Machine-learning estimates, not calculations

formula  functional  remark  work per unit area to separate the interface into two free surfaces [J/m²]
P6/mmm iron monostannide (20-21)/Pm-3n niobium-germanium(100) interface  ML-predicted r²SCAN+rVV10  -  3.16
P4/mbm Mo3B2(110)/F-43m aluminum phosphide (110) interface  ML-predicted r²SCAN+rVV10  this method failed a lab check: work of separation  3.08
Im-3m molybdenum(100)/Pnnm ruthenium diarsenide (001) interface  ML-predicted r²SCAN+rVV10  this method failed a lab check: work of separation  3.78
I4/mmm indium(101)/P63/mmc BaAgP(10-12) interface  ML-predicted r²SCAN+rVV10  this method failed a lab check: work of separation  1.03